Within ML-DFT-r2SCAN, YFeRh (P4122) is found to have a density of 7.82 g/cm³.